Machine-learning estimates, not calculations

ML-predicted r2SCAN+rVV10 predicts that Fm-3m ThP(100) covered by Cmcm TaB(010) has an ideal work of separation of 2.95 J m⁻².
ML-predicted r2SCAN+rVV10 gives Pm-3m TbZn(110) on Imma Zn2SnO4(010) [spinel (110)] (remark: this method failed a lab check: work of separation) an ideal work of separation of 3.96 J m⁻².
ML-predicted r2SCAN+rVV10 predicts that Cmcm CrB(111) covered by P6$_{3}$/mmc Sr(10-11) has an ideal work of separation of 2.42 J m⁻².
ML-predicted r2SCAN+rVV10 gives V(110) on TaN-ended TaN(0001) (ε-TaN structure) (remark: this method has passed no lab check, and failed one on pairs that react) an ideal work of separation of 4.77 J m⁻².